Output of a DFT surrogate for possibly hypothetical materials:

compound  space group  method  surface formation energy [J/m²]
Hf2Ga9FeIr8(001) surface  P4mm  ML-DFT-r2SCAN  1.36